Machine-learning estimates for known or invented materials (not calculations).

compound  theory  valence band offset of Ag2ZnSnS4 with respect to NaMgAs [eV]
Ag2ZnSnS4 (110) [I-42m] grown on NaMgAs (001) [P4/nmm], fit 2  ML-r2SCAN+rVV10 with HSE06 band edges  -0.9